Estimates only: a machine-learned model predicted what each named method would give, and no value below is a calculation or measurement. Some random noise has been added.

When the hafnium-indium pair (Hf_{Ge}–In_{Si}) in zinc-blende Si₀.₅Ge₀.₅ (compositionally ordered alloy) is treated with ML-estimated HSE06 hybrid DFT, the binding energy (positive if they attract) (between neutral defects) is -0.3 eV.
What does ML-estimated HSE06 hybrid DFT give for the interstitial binding energy (relative to the existing neutral cluster and a distant neutral interstitial, positive if bound) of diamond cubic Si (Fd-3m) containing the O interstitial attached to a vacant site bordered by three Sn in substitutional positions? about 1.3 eV.
The entry for the defect in diamond-cubic Ge (Fd-3m) made by adding the Zn_i defect to a vacancy decorated with four As on adjacent substitutional sites records the ML-estimated HSE06 hybrid DFT interstitial binding energy (relative to the existing neutral cluster and a distant neutral interstitial, positive if bound) as 3.3 eV.
For the zinc–calcium complex (Zn_i–Ca_Ge) in diamond-cubic germanium, we find the ML-estimated HSE06 hybrid DFT binding energy of the complex (neutral defects, energy cost of separating the pair) to be about 2.1 eV.
Note on an extra Ta atom between lattice sites bound to a vacancy whose nearest neighbours include one Te in diamond cubic Si: interstitial detachment energy (cost of moving the added interstitial far from the cluster, all species neutral) with ML-estimated HSE06 hybrid DFT is 3.10 eV.
Result for the P_Ge–Na_Ge center in diamond-cubic Ge (Fd-3m), ML-estimated HSE06 hybrid DFT level, pairing energy (energy released on pairing) for neutral pair from neutral constituents: 2.07 eV.
ML-estimated HSE06 hybrid DFT puts the binding energy (positive if they attract) (between neutral defects) for the magnesium-hafnium pair (Mg_Si–Hf_i) in zinc-blende Si0.5Ge0.5 (F-43m, #216, an ordered alloy) at about 2.0 eV.
The entry for interstitial Nb trapped by a single Zn4V defect in silicon (Si) records the ML-estimated HSE06 hybrid DFT trapping energy (energy released when the neutral cluster binds one more neutral interstitial) as 2.1 eV.
With exchange and correlation described by ML-estimated HSE06 hybrid DFT, the binding energy of the complex (positive means attraction) for neutral pair from neutral constituents for a nearest-neighbor Au(i)–Zr(Ge) pair in zinc-blende Si0.5Ge0.5 (modeled as an ordered alloy) is 2.7 eV.
For the interstitial trapping energy (energy before capture minus energy after, neutral charge states throughout) for the defect in elemental silicon (Si) made by adding the Au interstitial to the Al3V cluster, the ML-estimated HSE06 hybrid DFT value is 4.3 eV.
Question: For a single Mn interstitial added to the Be2V complex in diamond-cubic Ge (Fd-3m), what is the sequential binding energy (energy with which the preformed neutral cluster holds one further neutral interstitial) in ML-estimated HSE06 hybrid DFT? Answer: 2.5 eV.
The ML-estimated HSE06 hybrid DFT value of the binding energy (positive if they attract) (between neutral defects) for Cu on Si's site next to interstitial Co in diamond cubic Si (Fd-3m) is 1.5 eV.
